Machine-learning estimates, not calculations

Task: estimate the ML-predicted r2SCAN+rVV10 result for the cubic ZrB12 (110)/tetragonal V8N (100) interface.
Answer: work of interfacial separation 6.09 J m-2